# Machine-learning estimates for materials that may not exist (not simulated directly)

We ran ML-r2SCAN on the (1 0 3) facet of tetragonal TlNi2Te2 (thallium nickel telluride) (I4/mmm) and found that its WF is 4.38 eV.